Q: What does ML-r2SCAN+rVV10 give for a Rh (111) coating on Ta$_3$N$_5$ (011) (remark: this method failed a lab check)?
A: The work of separation is 2.15 J/m^2.

Task: estimate the ML-DFT-r2SCAN result for AuInS2 (space group Iba2).
Answer: r2SCAN high-frequency relative permittivity 6.60

Task: estimate the ML-r2SCAN+rVV10 result for Sr$_3$P$_2$O$_8$ (0001) on BiNbO$_4$ (010) (remark: this method failed a lab check).
Answer: work of separation 0.92 J/m^2

Q: What does ML-r2SCAN+rVV10 with HSE06 band edges give for Cu(111) on Zr-ended SrZrO3(010) (orthorhombic perovskite structure)?
A: The Schottky barrier height for electrons is 2.06 eV.